ordered BaTe$_{0.5}$Se$_{0.5}$ [Pm, monoclinic]
functional: ML-r²SCAN + spin-orbit coupling
conduction-band spin-splitting coefficient α: 0.0885 eV Å